Rough figures, taken from calculations and perturbed at random

wurtzite GaN, nearest-neighbor pair of substitutional Sn on the Ga sublattice and C substituting for N by approximate HSE06 → binding energy evaluated at the conduction band's bottom 0.68 eV
β-Ga2O3, Li_Ga-S_O complex by approximate HSE06 (remark: Li_Ga–S_O(+4) has rearranged away from the named sites) → binding energy (positive if they attract) (Fermi level at mid-gap) 2.23 eV
AlAs, Mg_int in the +2 charge state, zinc-blende by approximate r2SCAN → migration barrier (in all three dimensions) 1.05 eV
CdTe (space group F-43m), Fe migration by the interstitial mechanism, zinc-blende, charge +1, unpaired electrons: 3 by approximate r2SCAN (remark: The search reached its limit of time before it had tried every likely hop, so a lower path is likelier than usual) → migration energy (in all three dimensions) 0.16 eV
LiTaO3, +3 state of mobile interstitial Fe, rhombohedral, unpaired electrons: 5 by approximate r2SCAN (remark: If the spin changes on the way, to 3 unpaired electrons, the barrier in r2SCAN could be as low as 2.51 eV) → hopping barrier for long-range diffusion (in all three dimensions) 2.56 eV
rutile SnO2, tin vacancy beside niobium in place of one tin atom by approximate HSE06 (remark: Nb_Sn–v_Sn(+1) can rearrange into a lower defect; the host may rearrange around Nb_Sn–v_Sn(+1); the host may rearrange around Nb_Sn–v_Sn(0); Nb_Sn–v_Sn can rearrange into a lower defect) → CBM-referenced depth of ε(+1/0) 1.89 eV
4H-SiC, vacant C site directly beside the Si-on-C substitution by approximate HSE06 (remark: Si_C–v_C can rearrange into a lower defect) → binding energy (positive if they attract) (Si_C(0) + v_C(+1) → Si_C–v_C(+1)) 0.87 eV
diamond (C), P occupying one C site directly beside Mg at a site normally held by C by approximate HSE06 → complex binding energy, Mg_C(0) + P_C(+1) → Mg_C–P_C(+1) 1.65 eV
c-Si, 1NN complex of the Si interstitial with As on the Si sublattice by approximate HSE06 → pair binding energy (As_Si(+1) + Si_i(+2) → As_Si–Si_i(+3)) -0.71 eV
HfZrO4 (space group Pc), one H atom in an interstitial position and the H interstitial on neighbouring sites, an ordered alloy by approximate HSE06 → binding energy (positive if they attract) (Fermi level at mid-gap) -0.31 eV
bixbyite Y2O3, nearest-neighbour configuration of an interstitial H atom and Si at a site normally held by Y by approximate HSE06 → complex binding energy with E_F at the host's own trapped hole's level -0.16 eV
hcp Ru, Co_Ru + V_Ru complex by approximate r2SCAN → migration barrier (in all three dimensions) 1.84 eV
HfO2, Mg on the Hf site paired with a Hf vacancy [-6], monoclinic by approximate HSE06 (remark: The guest and the vacancy have formal charges of one sign, so they may repel, and be kept together only by the definition) → migration barrier (along [0 0 1]) 2.12 eV
c-BN, empty N lattice site directly beside the Si_B substitutional defect by approximate HSE06 → 0/-1 level, VBM-referenced 3.2 eV
sapphire (Al2O3), Ge occupying one Al site with the O vacancy as its nearest neighbour by approximate HSE06 (remark: Ge_Al–v_O(-3) can rearrange into a lower defect; Ge_Al–v_O can rearrange into a lower defect; some electrons of Ge_Al(-3) may be the host's own) → fixed-charge binding energy for Ge_Al(-3) + v_O(0) → Ge_Al–v_O(-3) 3.26 eV
2H-MoS2, nearest-neighbour configuration of a vacant S site and the Ti_Mo substitutional defect by approximate HSE06 → pair binding energy for a Fermi level at mid-gap 0.2 eV
cubic In2O3, Ga on In's site next to interstitial F by approximate HSE06 (remark: Ga_In–F_i can rearrange into a lower defect; F_i can rearrange into a lower defect) → binding energy (positive if they attract) (Ga_In(0) + F_i(-1) → Ga_In–F_i(-1)) 0.62 eV
zinc-blende ZnS, 0 state of mobile interstitial Si by approximate r2SCAN (remark: At the highest saddle the closed shell isn't the lowest electronic state) → migration enthalpy (in all three dimensions) 1.19 eV
SiGe, ordered as zinc blende (the real alloy is random), P on Ge's site next to interstitial H by approximate HSE06 → E_B (neutral) 2.07 eV
rhombohedral LaAlO3 (space group R-3c), Ca_La substitution paired with Sr in place of one La atom by approximate HSE06 → pair binding energy (Ca_La(+1) + Sr_La(0) → Ca_La–Sr_La(+1)) 0.11 eV
beta-Si3N4 (space group P63/m), C_N substitution next to carbon at a silicon site by approximate HSE06 → fixed-charge binding energy for C_N(-1) + C_Si(0) → C_N–C_Si(-1) 0.89 eV
α-quartz SiO2 (space group P3221), B on Si's site next to interstitial Cu by approximate HSE06 → transition level above valence band (+1/0) 2.9 eV
zinc-blende InP (space group F-43m), Zn atom occupying an In site paired with a vacant P site by approximate HSE06 → charge-neutral pair binding energy 2.63 eV
diamond-cubic Ge (space group Fd-3m), nearest-neighbour configuration of one Bi atom in place of a host Ge atom and substitutional P on the Ge site by approximate HSE06 → complex binding energy for total charge +2 -0.7 eV
periclase (MgO), 1NN complex of Na at a site normally held by Mg with the Mg monovacancy by approximate HSE06 → energy of the -1/-2 transition above the valence band top 1.47 eV
zircon, ZrSiO4, P substituting for Si beside a La atom occupying a Zr site by approximate HSE06 → neutral binding energy 6.38 eV
Ag, interstitial B atom, fcc by approximate r2SCAN → rate-limiting migration barrier (in all three dimensions) 1.07 eV
hafnon (HfSiO4), Si_Hf-H_i pair by approximate HSE06 → energy lowering upon pairing, Si_Hf(0) + H_i(-1) → Si_Hf–H_i(-1) 2.44 eV
BAs (space group F-43m), Cr migration by the interstitial mechanism, zinc-blende, charge 0 by approximate r2SCAN (remark: At the highest saddle the closed shell isn't the lowest electronic state; If the spin changes on the way, to 4 unpaired electrons, the barrier in r2SCAN could be as low as 1.86 eV; If the spin changes on the way, to 4 unpaired electrons, the barrier in HSE06 could be as low as 1.51 eV; If the spin changes on the way, to 2 unpaired electrons, the barrier in r2SCAN in the smaller cell could be as low as 2.58 eV) → activation energy for migration (in all three dimensions) 3.8 eV
zinc-blende GaP, nearest-neighbor pair of a missing Ga atom and N at a P site by approximate HSE06 (remark: N_P–v_Ga(+1) can rearrange into a lower defect; the host may rearrange around N_P–v_Ga(+1); N_P–v_Ga can rearrange into a lower defect; at or just beyond a band edge in HSE06) → transition level for +1/0 relative to the VBM -0.13 eV
rutile TiO2, P interstitial with charge +5 by approximate r2SCAN (remark: In r2SCAN a form with the displaced host atom further from the guest, or the host further rearranged, lies up to 0.5 eV below the lowest compact form) → rate-limiting migration barrier (along [0 0 1]) 0.77 eV
wurtzite AlN, complex of Zn occupying one Al site and Ti on the Al sublattice at nearest-neighbour separation by approximate HSE06 → binding energy of the pair in charge state 0 0.48 eV